Estimates, from a fitted model

Columns: ML-estimated energy gap [eV]; ML-estimated bulk modulus [GPa]
Sn$_3$Bi$_2$Te$_6$: 0.22 35.1
BaPd(BrO$_3$)$_4$: 2.25 22.1
Ca$_4$Sb$_3$O$_8$Cl: 3.57 50
ScAgS$_2$: 2.07 69
TbP$_2$FeO$_8$: 2.63 98
InPd$_2$SBrCl$_4$: 1.98 19.3
K$_3$CrSe$_3$: 1.57 19.7
Ca0.1La1.9Mo2O7: 0.74 135
RbTe$_{1.96}$Se$_{0.04}$O$_6$: 1.55 99
V0.2As0.8CrMoO7: 2.62 61
Ca$_2$ZnP$_2$: 1.85 59
Ba$_{0.16}$Sr$_{1.84}$CoO$_2$Br$_2$: 2.99 50.0
K2Mo2Ge2O11: 3.09 56
Ca$_2$ZnSb$_2$: 0.71 43.0
Cd$_9$Ge$_5$Br$_6$: 1.76 30.3
Ba$_2$Ge$_{0.6}$Si$_{0.4}$Se$_4$: 2.28 32.5